crystal; symmetry; theory; volume-normalized absorption cross section of a small nanosphere in water (700–1350 nm) [μm²/μm³]
Ti2Co2Pt; P4/mbm; ML-DFT-r2SCAN; 3.94